Surrogate-model predictions

Q: What does ML-predicted r2SCAN meta-GGA give for diffusion of the Re_Al-V_Al complex in wurtzite AlN in P6₃mc (q=-3)?
A: The migration barrier is 2.98 eV.

Q: What does ML-estimated HSE06 hybrid DFT give for Y migration by the vacancy mechanism in CaF2 in Fm-3m (fluorite-type, on Ca's site, paired with a vacancy of Ca, charge -1)?
A: The migration barrier is 2.68 eV.

Task: estimate the estimated r2SCAN meta-GGA result for Snᵢ migration in rhombohedral YOF in R3̄m (q=+4).
Answer: migration barrier 2.69 eV

Q: What does ML-predicted HSE06 hybrid DFT give for Pdᵢ migration in hexagonal La₂O₃ in P3̄m1 (q=0)?
A: The migration barrier is 0.63 eV.

Task: estimate the ML-estimated r2SCAN meta-GGA result for Br migration by the interstitial mechanism in TiO2 in I41/amd (anatase, charge +3).
Answer: migration barrier 1.38 eV

Task: estimate the surrogate r2SCAN meta-GGA result for diffusion of the Sn_C-V_C complex in 3C-SiC in F4̄3m (q=-1).
Answer: migration barrier 5.71 eV

Q: What does surrogate r2SCAN meta-GGA give for Cᵢ migration in zinc-blende ZnSe in F4̄3m (q=0)?
A: The migration barrier is 0.96 eV.

Q: What does ML-predicted r2SCAN meta-GGA give for Gaᵢ migration in orthorhombic Si₂N₂O in Cmc2₁ (q=+3)?
A: The migration barrier is 0.71 eV.

Q: What does ML-estimated r2SCAN meta-GGA give for vanadium migration by the interstitial mechanism in Ge in Fd-3m (diamond-cubic, charge 0)?
A: The migration barrier is 0.84 eV.

Task: estimate the surrogate HSE06 hybrid DFT result for Yᵢ migration in θ-Al₂O₃ in C2/m (q=+3).
Answer: migration barrier 1.35 eV

Q: What does estimated r2SCAN meta-GGA give for Asᵢ migration in diamond-cubic C in Fd3̄m (q=-1)?
A: The migration barrier is 4.72 eV.

Task: estimate the estimated HSE06 hybrid DFT result for diffusion of the C_Si-V_Si complex in diamond-cubic Si in Fd3̄m (q=-2).
Answer: migration barrier 2.64 eV